Estimated by a model fitted to DFT

ML-hybrid DFT (HSE06) predicts that Mn on Si's site next to interstitial K in 3C-SiC (F-43m) has a binding energy of the complex ((Mn<sub>Si</sub>–K<sub>i</sub>)<sup>2+</sup> from Mn<sub>Si</sub><sup>1+</sup> + K<sub>i</sub><sup>1+</sup>, > 0 is attractive) of -0.07 eV.
estimated hybrid DFT (HSE06) gives the v<sub>Al</sub>-Ta<sub>Al</sub> complex in rhombohedral perovskite LaAlO<sub>3</sub> (remark: shallow levels aren't counted) a transition level ε(2−/3−) measured from the VBM of 5.32 eV.
estimated hybrid DFT (HSE06) predicts that the S<sub>O</sub>-Li<sub>Al</sub> complex in alpha-Al<sub>2</sub>O<sub>3</sub> (remark: shallow levels aren't counted) has a transition level ε(3+/2+) measured down from the CBM of 6.89 eV.
ML-DFT (r2SCAN) gives copper hopping between interstitial positions in Si<sub>2</sub>N<sub>2</sub>O (Cmc2<sub>1</sub>) (orthorhombic, +2 charge state) a migration barrier of 0.45 eV.
ML-estimated hybrid DFT (HSE06) predicts that v<sub>F</sub>-mediated As<sub>F</sub> diffusion in YF<sub>3</sub> (Pnma) (orthorhombic, +1 charge state) has a migration barrier of 1.16 eV.
estimated hybrid DFT (HSE06) predicts that the Si<sub>N</sub>-Mn<sub>Ga</sub> complex in GaN has a binding energy of the complex ((Mn<sub>Ga</sub>–Si<sub>N</sub>)<sup>2-</sup> from Mn<sub>Ga</sub><sup>1-</sup> + Si<sub>N</sub><sup>1-</sup>, > 0 is attractive) of -0.4 eV.
surrogate hybrid DFT (HSE06) gives the Cd<sub>Hf</sub>-C<sub>O</sub> complex in zircon-type HfSiO<sub>4</sub> (remark: shallow levels aren't counted) a transition level ε(0/2−) measured from the VBM of 3.9 eV.
ML-hybrid DFT (HSE06) predicts that Sr on Zr's site next to Ta on Zr's site in monoclinic ZrO2 (P21/c) has a binding energy of the complex ((Sr<sub>Zr</sub>–Ta<sub>Zr</sub>)<sup>2-</sup> from Sr<sub>Zr</sub><sup>2-</sup> + Ta<sub>Zr</sub><sup>0</sup>, > 0 is attractive) of 0.13 eV.
estimated hybrid DFT (HSE06) gives the I<sub>O</sub>-Al<sub>Hf</sub> complex in ferroelectric orthorhombic HfO<sub>2</sub> a binding energy of the complex (neutral defects, > 0 is attractive) of 5.89 eV.
surrogate hybrid DFT (HSE06) gives the Y<sub>Zr</sub>-Re<sub>Hf</sub> complex in HfZrO<sub>4</sub> (Pc) (chemically ordered alloy) (remark: shallow levels aren't counted) a transition level ε(1−/2−) measured down from the CBM of 0.87 eV.
ML-estimated hybrid DFT (HSE06) predicts that the Fe<sub>i</sub>-F<sub>i</sub> complex in Si has a binding energy of the complex ((F<sub>i</sub>–Fe<sub>i</sub>)<sup>1+</sup> from F<sub>i</sub><sup>1+</sup> + Fe<sub>i</sub><sup>0</sup>, > 0 is attractive) of 0.45 eV.
surrogate hybrid DFT (HSE06) gives the Li<sub>i</sub>-Bi<sub>Ge</sub> complex in Ge (remark: shallow levels aren't counted) a transition level ε(2+/0) measured from the VBM of 0.58 eV.
estimated hybrid DFT (HSE06) predicts that sulfur hopping between interstitial positions in SiO<sub>2</sub> (P3<sub>2</sub>21) (α-quartz, +2 charge state) has a migration barrier of 0.98 eV.
ML-estimated hybrid DFT (HSE06) predicts that the Y<sub>Zn</sub>-P<sub>O</sub> complex in InGaZnO<sub>4</sub> (P2/m) (chemically ordered alloy) has a binding energy of the complex (neutral defects, > 0 is attractive) of 1.27 eV.
ML-predicted hybrid DFT (HSE06) predicts that palladium hopping between interstitial positions in Y<sub>3</sub>Al<sub>5</sub>O<sub>12</sub> (Ia-3d) (garnet, neutral) has a migration barrier of 0.56 eV.
ML-estimated DFT (r2SCAN) predicts that Sn migration by the interstitial mechanism in ZrSiO4 (I41/amd) (zircon-type, charge 0) has a migration barrier of 0.4 eV.
ML-DFT (r2SCAN) gives magnesium hopping between interstitial positions in ZnTe (+2 charge state) a migration barrier of 0.72 eV.
ML-estimated hybrid DFT (HSE06) predicts that Be on Sc's site next to Zr on Sc's site in cubic Sc2O3 (Ia-3) has a binding energy of the complex (neutral defects, > 0 is attractive) of 4.63 eV.
surrogate hybrid DFT (HSE06) gives the Li<sub>i</sub>-S<sub>C</sub> complex in cubic diamond (C) a binding energy of the complex (neutral defects, > 0 is attractive) of 2.78 eV.
estimated hybrid DFT (HSE06) gives the In<sub>Zn</sub>-C<sub>Se</sub> complex in ZnSe a binding energy of the complex (neutral defects, > 0 is attractive) of 2.63 eV.
surrogate hybrid DFT (HSE06) gives the Be<sub>i</sub>-Fe<sub>Al</sub> complex in AlN a binding energy of the complex ((Fe<sub>Al</sub>–Be<sub>i</sub>)<sup>1-</sup> from Fe<sub>Al</sub><sup>1-</sup> + Be<sub>i</sub><sup>0</sup>, > 0 is attractive) of 0.79 eV.
ML-predicted hybrid DFT (HSE06) predicts that the F<sub>i</sub>-Ni<sub>B</sub> complex in BN (F-43m) (remark: shallow levels aren't counted) has a transition level ε(3−/4−) measured from the VBM of 5.79 eV.
ML-hybrid DFT (HSE06) predicts that iron hopping between interstitial positions in Cu<sub>2</sub>O (Pn-3m) (cuprite, +3 charge state) has a migration barrier of 0.65 eV.
ML-estimated hybrid DFT (HSE06) predicts that the H<sub>i</sub>-Ba<sub>La</sub> complex in A-type La<sub>2</sub>O<sub>3</sub> (remark: shallow levels aren't counted) has a transition level ε(1+/0) measured from the VBM of 0.62 eV.
estimated hybrid DFT (HSE06) gives the Cl<sub>i</sub>-Se<sub>O</sub> complex in rutile SnO<sub>2</sub> (P4<sub>2</sub>/mnm) (remark: shallow levels aren't counted) a transition level ε(5+/3+) measured from the VBM of 0.23 eV.
ML-estimated DFT (r2SCAN) predicts that palladium hopping between interstitial positions in BeO (P6<sub>3</sub>mc) (wurtzite, neutral) has a migration barrier of 0.63 eV.
estimated hybrid DFT (HSE06) gives rhenium hopping between interstitial positions in MgO (+2 charge state) a migration barrier of 1.27 eV.
surrogate hybrid DFT (HSE06) gives the N<sub>i</sub>-Li<sub>i</sub> complex in beta-Ga<sub>2</sub>O<sub>3</sub> (C2/m) a binding energy of the complex ((Li<sub>i</sub>–N<sub>i</sub>)<sup>1+</sup> from Li<sub>i</sub><sup>1+</sup> + N<sub>i</sub><sup>0</sup>, > 0 is attractive) of 0.26 eV.
ML-predicted hybrid DFT (HSE06) gives the Ni<sub>i</sub>-v<sub>S</sub> complex in 2H-WS<sub>2</sub> (remark: shallow levels aren't counted) a transition level ε(1+/0) measured from the VBM of 0.25 eV.
estimated hybrid DFT (HSE06) predicts that F on Ca's site next to Mg on Ca's site in CaF2 (Fm-3m) (remark: shallow levels aren't counted) has a transition level ε(0/1−) measured from the VBM of 4.32 eV.
ML-estimated hybrid DFT (HSE06) gives Cl on O's site next to interstitial Co in bixbyite In2O3 (Ia-3) (remark: shallow levels aren't counted) a transition level ε(4+/3+) measured from the VBM of 0.33 eV.
estimated DFT (r2SCAN) predicts that La migration by the vacancy mechanism in AlAs (F-43m) (zinc-blende, on Al's site, paired with a vacancy of Al, charge -3) has a migration barrier of 2.44 eV.